Values estimated by a neural network for materials that may not exist (not simulated directly)

Calculations on a native selenium interstitial in ZnBeSe2 [P-4m2] with ML-r2SCAN with HSE06 band edges (remark: further charges may be stable) yield an ε(0/1+) − Ev of 0.48 eV.
Calculations on gadolinium incorporated on the strontium sublattice in Sr2GaNbO6 [I4/m] with ML-r2SCAN with HSE06 band edges (remark: further charges may be stable; 4f levels left out) yield an ε(0/1+) − Ev of 4.27 eV.